Machine-learning estimates, not calculations

Within ML-predicted HSE06, the (Ba_Hf–O_Hf) defect complex in baddeleyite-type hafnium oxide is found to have an E_bind (Ba_Hf⁻¹ + O_Hf⁰ -> (Ba_Hf–O_Hf)⁻¹, positive if bound) of 2.01 eV.

Ca on Ga's site next to interstitial Cr in β-Ga2O3 (space group C2/m) was studied in ML-predicted HSE06, where its E_bind (Ca_Ga⁻¹ + Cr_i⁺³ -> (Ca_Ga–Cr_i)⁺², positive if bound) equals 1.46 eV.

The (Si_Zn–Ni_i) defect complex in zincite (zinc oxide) was studied in estimated HSE06, where its E_bind (p-type limit, EF = Ev, positive if bound) equals -2.15 eV.

Within ML-predicted HSE06, Li on Zn's site next to interstitial Ni in zinc-blende ZnSe (space group F-43m) (remark: shallow levels aren't counted) is found to have a (0/-1) level relative to the valence band maximum of 1.47 eV.

W hopping between interstitial positions in bixbyite scandium oxide (space group Ia-3, No. 206) (q = +3) was studied in surrogate HSE06, where its migration barrier equals 2.48 eV.

Within ML-predicted HSE06, the (Sn_In–Zr_Ga) defect complex in CuAu-I ordered In0.5Ga0.5As (ordered alloy phase) is found to have an E_bind (Sn_In⁺¹ + Zr_Ga⁺¹ -> (Sn_In–Zr_Ga)⁺², positive if bound) of -0.25 eV.

The (S_N–W_B) defect complex in hexagonal boron nitride was studied in ML-predicted HSE06 (remark: shallow levels aren't counted), where its (+3/+2) level relative to the valence band maximum equals 0.92 eV.

The (Y_Si–Na_i) defect complex in diamond cubic silicon was studied in ML-HSE06 (remark: shallow levels aren't counted), where its (+1/0) level relative to the valence band maximum equals 0.16 eV.

Sn on Ge's site next to Te on Ge's site in diamond-cubic Ge (space group Fd-3m) was studied in estimated HSE06, where its E_bind (Sn_Ge⁰ + Te_Ge⁺² -> (Sn_Ge–Te_Ge)⁺², positive if bound) equals 0.06 eV.

Ge on Al's site next to interstitial Cu in α-Al2O3 (space group R-3c) was studied in ML-predicted HSE06 (remark: shallow levels aren't counted), where its (+4/+3) level relative to the valence band maximum equals 0.25 eV.

The (S_N–F_i) defect complex in wurtzite gallium nitride was studied in ML-predicted HSE06, where its E_bind (S_N⁺¹ + F_i⁺¹ -> (S_N–F_i)⁺², positive if bound) equals -0.28 eV.

Within estimated r2SCAN, W hopping between interstitial positions in orthorhombic yttrium fluoride (space group Pnma, No. 62) (q = +3) is found to have a migration barrier of 2 eV.

The (Zn_Ti–Fe_i) defect complex in anatase (titanium dioxide) was studied in surrogate HSE06 (remark: shallow levels aren't counted), where its (0/-1) level relative to the valence band maximum equals 2.59 eV.

The (Al_In–Zn_Ga) defect complex in monoclinic IGZO (InGaZnO4) (space group P2/m, No. 10) (ordered alloy phase) was studied in estimated HSE06, where its E_bind (Al_In⁺¹ + Zn_Ga⁰ -> (Al_In–Zn_Ga)⁺¹, positive if bound) equals 0.26 eV.

The (Cl_C–Mn_i) defect complex in 4H-silicon carbide (space group P63mc, No. 186) was studied in surrogate HSE06, where its E_bind (Cl_C⁺³ + Mn_i⁺¹ -> (Cl_C–Mn_i)⁺⁴, positive if bound) equals -1.35 eV.

Within ML-predicted HSE06, the (V_Ga–Mn_i) defect complex in zinc-blende gallium antimonide (remark: shallow levels aren't counted) is found to have a (-1/-2) level relative to the valence band maximum of 0.68 eV.

The (Cd_Si–N_O) defect complex in α-quartz silica (space group P3221, No. 154) was studied in ML-predicted HSE06 (remark: shallow levels aren't counted), where its (+1/0) level's depth below the conduction band minimum equals 5.86 eV.

N on C's site next to interstitial K in C (space group Fd-3m) was studied in estimated HSE06, where its E_bind (N_C⁻¹ + K_i⁺¹ -> (N_C–K_i)⁰, positive if bound) equals 2.66 eV.

Within ML-HSE06, Al on Zr's site next to interstitial Cu in monoclinic ZrO2 (space group P21/c) is found to have an E_bind (Al_Zr⁻¹ + Cu_i⁻¹ -> (Al_Zr–Cu_i)⁻², positive if bound) of 0.46 eV.

A vacancy of Zr next to interstitial Li in ZrSiO4 (space group I41/amd) was studied in surrogate HSE06 (remark: shallow levels aren't counted), where its (+2/+1) level relative to the valence band maximum equals 0.55 eV.

Within estimated HSE06, the (B_W–V_W) defect complex in 2H-tungsten diselenide is found to have an E_bind (B_W⁻¹ + V_W⁻¹ -> (B_W–V_W)⁻², positive if bound) of 0.63 eV.

Within ML-predicted r2SCAN, La hopping between interstitial positions in rutile germanium dioxide (space group P42/mnm, No. 136) (q = +3) is found to have a migration barrier of 1.86 eV.

Within ML-estimated HSE06, In on Hf's site next to Zn on Hf's site in HfZrO4 (space group Pc) (an ordered alloy) is found to have an E_bind (n-type limit, EF = Ec, positive if bound) of -0.33 eV.

S hopping between interstitial positions in garnet YAG (space group Ia-3d, No. 230) (q = +2) was studied in estimated r2SCAN, where its migration barrier equals 0.94 eV.

Within ML-estimated HSE06, the (Sc_In–O_i) defect complex in cubic indium oxide is found to have an E_bind (Sc_In⁰ + O_i⁺² -> (Sc_In–O_i)⁺², positive if bound) of 0.57 eV.

Within ML-predicted HSE06, the (Ag_Sr–Y_Sr) defect complex in antiferrodistortive strontium titanate is found to have an E_bind (neutral defects, positive if bound) of 2.69 eV.

Within ML-HSE06, Au on Si's site next to a vacancy of Si in zinc-blende SiGe (space group F-43m) (an ordered alloy) is found to have an E_bind (Au_Si⁻¹ + V_Si⁻¹ -> (Au_Si–V_Si)⁻², positive if bound) of 0.47 eV.

Within ML-HSE06, the (Na_Si–H_i) defect complex in sinoite (disilicon dinitride oxide) is found to have an E_bind (Na_Si⁰ + H_i⁺¹ -> (Na_Si–H_i)⁺¹, positive if bound) of 1.73 eV.

Within estimated HSE06, the (Mn_La–La_i) defect complex in hexagonal lanthanum oxide (remark: shallow levels aren't counted) is found to have a (+2/+1) level relative to the valence band maximum of 3.34 eV.

Within estimated HSE06, vacancy-mediated Br diffusion on the O sublattice in rock-salt magnesium oxide (space group Fm-3m, No. 225) (q = +3) is found to have a migration barrier of 2.37 eV.

Within surrogate HSE06, the (B_Al–F_As) defect complex in zinc-blende aluminum arsenide (space group F-43m, No. 216) (remark: shallow levels aren't counted) is found to have a (0/-2) level's depth below the conduction band minimum of 0.19 eV.

Cl hopping between interstitial positions in bulk 2H-tungsten disulfide (space group P63/mmc, No. 194) (q = -1) was studied in ML-HSE06, where its migration barrier equals 1.04 eV.